Machine-learning estimates, not calculations

When Na at an interstitial site in the first coordination shell of one F atom in place of a host O atom in α-quartz SiO2 is calculated with estimated HSE06, the charge-conserving binding energy for F_O(+1) + Na_i(+1) → F_O–Na_i(+2) is -1.07 eV.
We ran ML-HSE06 on fluorine in place of one oxygen atom paired with tellurium at an oxygen site in monoclinic HfO2 and found that its binding energy in the neutral charge state is 0.76 eV.
When a complex of a Ga interstitial and an extra, interstitial H atom in wurtzite GaN (P63mc) is calculated with surrogate HSE06, the binding energy of the +4 complex is -0.98 eV.
When He atom at an interstitial site in Rh (Fm-3m) (fcc) is calculated with ML-estimated r2SCAN, the hopping barrier for long-range diffusion is 0.32 eV.
We ran estimated HSE06 on Cl at a C site paired with interstitial N in 4H-SiC (P63mc) and found that its association energy for Cl_C(+2) + N_i(-1) → Cl_C–N_i(+1) is 2.05 eV.
When W on the Ga sublattice immediately neighbouring the Y_Ga substitutional defect in InGaZnO4 (P2/m) (an ordered alloy) is calculated with ML-predicted HSE06 (remark: shallow levels aren't counted), the +3/+2 level, VBM-referenced is 2.04 eV.
When a nearest-neighbor pair of a Ni atom at an interstitial site and a V_W vacancy in 2H-WSe2 is calculated with ML-HSE06, the binding energy for v_W(-3) + Ni_i(0) → v_W–Ni_i(-3) is 1.58 eV.
We ran surrogate HSE06 on bismuth on the germanium site paired with a manganese atom at an interstitial site in germanium (remark: shallow levels aren't counted) and found that its ε(+2/+1) measured down from the conduction band edge is 0.4 eV.
We ran surrogate HSE06 on Fe at a site normally held by Si as a nearest neighbour of the Ca_Si substitutional defect in β-Si3N4 and found that its complex binding energy with E_F at the conduction band's bottom is -1.8 eV.
When the nearest-neighbour configuration of the W_Zr substitutional defect and P substituting for Zr in monoclinic ZrO2 (P21/c) is calculated with estimated HSE06, the stabilization energy of the pair in P_Zr(-3) + W_Zr(0) → P_Zr–W_Zr(-3) is 0.51 eV.
We ran ML-predicted HSE06 on the nearest-neighbour configuration of the K interstitial and Mg occupying one Mo site in bulk 2H-MoS2 (remark: shallow levels aren't counted) and found that its thermodynamic charge transition level (0/-1) from the valence band is 0.19 eV.
We ran ML-estimated HSE06 on substitutional Ti on the Hf site in the first coordination shell of the Zn_Zr substitutional defect in Hf0.5Zr0.5O2 in hafnia's polar orthorhombic form, with Hf and Zr in alternate (001) planes (remark: shallow levels aren't counted) and found that its transition level above valence band (-1/-2) is 1.24 eV.
We ran ML-predicted HSE06 on In on C's site next to interstitial Fe in diamond and found that its binding energy (positive if they attract) (between neutral defects) is 4.25 eV.
We ran estimated r2SCAN on Mg(N) diffusing via V(N) in TaN (WC-type) and found that its diffusion barrier is 4.69 eV.
When the La_Zn-La_Zn complex in wurtzite ZnO is calculated with estimated HSE06, the association energy for La_Zn(+1) + La_Zn(+1) → La_Zn–La_Zn(+2) is -0.38 eV.
We ran ML-estimated HSE06 on La occupying one O site and an interstitial O atom side by side in hexagonal La2O3 and found that its binding energy (positive if they attract) (La_O(+1) + O_i(-2) → La_O–O_i(-1)) is 1.72 eV.